Machine-learning estimates, not calculations

alpha-GaN, nearest-neighbor pair of tungsten on the gallium site and germanium at a gallium site | ML-predicted HSE06 | binding energy in the neutral charge state 0.05 eV
4H-SiC (space group P63mc), Cl on C's site next to Sc on Si's site | ML-estimated HSE06 (remark: shallow levels aren't counted) | transition level above valence band (+2/+1) 2.3 eV
diamond cubic Si (space group Fd-3m), Mg substituting for Si paired with substitutional N on the Si sublattice | ML-HSE06 | binding energy of the pair in charge state 0 2.34 eV
HfO2 (space group P21/c), C_O with a neighbouring V_O in charge state -2, monoclinic | estimated r2SCAN | migration barrier 3.25 eV